formula  space group  case  method  remark  result
a-Ge–Si–Se (68 at.% Ge, 19 at.% Si and 13 at.% Se)  -  -  ML-r2SCAN+rVV10  a learned potential made the glass  Young's modulus 79 GPa
(010)-oriented Bi2S3 surface  C2/m  from the bulk band edges  ML-HSE06 hybrid DFT  -  VBM depth below vacuum 5.8 eV
Ga2AlZr2  P4/mbm  -  ML-r2SCAN meta-GGA  -  free-carrier plasma frequency 2.9 eV
AgYBaSe3  Cmcm  -  ML-r2SCAN meta-GGA  -  electron effective mass m* 0.7 mₑ
Ta10As3Ni2  Cmme  -  ML-r2SCAN+rVV10  -  K_0 221 GPa
Pd2SbSi3  P6/mmm  (0001) surface  ML-r2SCAN meta-GGA  -  work function Φ 4.7 eV
Zr6Sr9Ba7Si6Se3O37  R3m  -  ML-r2SCAN meta-GGA  -  r2SCAN high-frequency relative permittivity 4.0
Mn2NiCuSb2  F-43m  -  ML-r2SCAN meta-GGA  -  enthalpy of formation -0.3 eV atom⁻¹
ScAlN2  Pmc21  Ir on Sc's site  ML-HSE06 hybrid DFT  further charges may be stable  E(+1/0) - E_VBM 1.6 eV
(001)-oriented GeAs surface  C2/c  -  ML-r2SCAN meta-GGA  -  VBM depth below vacuum 5.4 eV
VAg2Cs4PS8  P1  -  ML-HSE06 hybrid DFT  -  estimated E_g 2.5 eV
Mo  Im-3m  dilute Si solute  ML-r2SCAN meta-GGA  -  enthalpy of solution from the pure element -0.5 eV